README: all listed values are machine-learned estimates of what the stated method would give and should not be cited as calculations or measurements. Some random noise has been added.

In ML-r2SCAN, the interfacial segregation energy associated with substitutional N in the interfacial region of ZrSi/Ge(001) (remark: an idealized interface) is -3.5 eV.
With exchange and correlation described by ML-r2SCAN, the interface segregation energy for one H atom in an interstitial position at the Si(001) face beneath a layer of amorphous Nb2O5 (remark: an idealized interface; a learned potential made the glass) is -1.70 eV.
[ML-r2SCAN] The interface segregation energy for the NbGe2/Si(110) heterointerface hosting an interstitial H atom (remark: an idealized interface) is -1.23 eV.
ML-r2SCAN | the YZn3/Si(110) heterointerface hosting substitutional Al (remark: an idealized interface) | segregation energy (best interface site versus semiconductor bulk, negative values favour pile-up) | -0.80 eV
Q: What is the ML-r2SCAN dopant segregation energy (positive if the dopant prefers the semiconductor interior to every interface site) for Sn substituting for Si located at the SiGe(110)/PdSi boundary (remark: an idealized interface)? A: -0.6 eV.
Evaluating the minimum segregation energy (interface minus semiconductor interior, at the most favourable site) for substitutional N on the Ge site at the buried interface of Sr5Ge3 (relaxed from COD 8101451)-covered Ge(110) (remark: an idealized interface) with ML-r2SCAN gives -2.1 eV.
Density functional theory with ML-r2SCAN puts the best-site segregation energy for a single As atom replacing Si at the interface of YB2 on Si(111) (remark: an idealized interface) at -0.9 eV.
The ML-r2SCAN prediction for the segregation energy (energy change on moving the dopant from inside the semiconductor to its most stable interface site) of Sb on a host lattice site at the Si(111) face beneath a layer of TiNi2Ga (relaxed from COD 1522461) (remark: an idealized interface) is -0.1 eV.
ML-r2SCAN puts the segregation energy (dopant energy at the best interface site minus that inside the semiconductor) for a single vanadium interstitial sitting between the LaGe film and the Si(110) surface (remark: an idealized interface) at about -2.81 eV.
We report the ML-r2SCAN interface segregation energy for one Ni atom in an interstitial position at the interface of amorphous B0.9Hf0.1O1.55 on Si(001) (remark: an idealized interface; a learned potential made the glass) as about -0.1 eV.
For reference, the ML-r2SCAN energy of segregation (dopant at the optimal interface site minus dopant in the semiconductor) for one Sn atom in place of a host Si atom at the boundary between Si(111) and a film of Nb3Ge (A15) (remark: an idealized interface) is -0.3 eV.
Based on ML-r2SCAN, the segregation energy (final minus initial energy as the dopant leaves the semiconductor interior for the best interface site) for the Ag_i defect at the buried interface of GdSi-covered SiGe(110) (remark: an idealized interface) is estimated at about -3.4 eV.
For one C atom in an interstitial position at the interface of Ge(111) with an overlayer of Zr3Si2 (remark: an idealized interface), we find the ML-r2SCAN bulk-to-interface segregation energy to be -3.31 eV.
